Crystal	Method	Free energy of segregation to grain boundaries [eV]
Cu with Cd in solid solution (500 K)	ML-r²SCAN	-0.51
Ru with Co in solid solution (800 K)	ML-r²SCAN	-0.33
Au with Mn in solid solution (800 K)	ML-r²SCAN	-0.05
Au with Tc in solid solution (400 K)	ML-r²SCAN	-0.12
Rh with F in solid solution (500 K)	ML-r²SCAN	-1.42
Ta with Ru in solid solution (400 K)	ML-r²SCAN	-0.47
Li in hcp Co at 400 K	ML-r²SCAN	-0.24
Al with La in solid solution (500 K)	ML-r²SCAN	-1.82
Cu with Au in solid solution (800 K)	ML-r²SCAN	-0.32
Ni with Ru in solid solution (700 K)	ML-r²SCAN	-0.23
B in Ta at 600 K	ML-r²SCAN	-2.62
Au with Mn in solid solution (400 K)	ML-r²SCAN	-0.05
Au with As in solid solution (900 K)	ML-r²SCAN	-0.37
Cu with Ba in solid solution (700 K)	ML-r²SCAN	-2.29
Mo with Zn in solid solution (650 K)	ML-r²SCAN	-0.55
Al in Ta at 900 K	ML-r²SCAN	-0.62
Cu with Te in solid solution (500 K)	ML-r²SCAN	-0.96
In in Au at 750 K	ML-r²SCAN	-0.24
Ba in Ag at 600 K	ML-r²SCAN	-1.36
Au with Ta in solid solution (650 K)	ML-r²SCAN	-0.16
Au in Ti at 900 K	ML-r²SCAN	-0.33
Sn in Ru at 600 K	ML-r²SCAN	-0.70
Al with P in solid solution (900 K)	ML-r²SCAN	-0.56
Cu with Ti in solid solution (800 K)	ML-r²SCAN	-0.42
Co with I in solid solution (600 K)	ML-r²SCAN	-1.27
Cu with Rh in solid solution (550 K)	ML-r²SCAN	-0.13
Cr in Cu at 900 K	ML-r²SCAN	-0.30
Al with H in solid solution (650 K)	ML-r²SCAN	-0.19
Ag with H in solid solution (850 K)	ML-r²SCAN	0.01
Al with Cd in solid solution (700 K)	ML-r²SCAN	-0.37
Na in Mo at 800 K	ML-r²SCAN	-1.12
In in Ni at 600 K	ML-r²SCAN	-0.74